Estimates for ideal, clean interfaces

cubic Mo₃Si (100) on top of tetragonal ZrH₂ (112)
functional: ML-r2SCAN+rVV10
work of separation (WoS): 3.84 J m-2

Fm-3m Ir(100) on Fm-3m BaF2(110)
functional: ML-r2SCAN+rVV10
remark: this method failed a lab check: work of separation
work of separation (WoS): 0.54 J m-2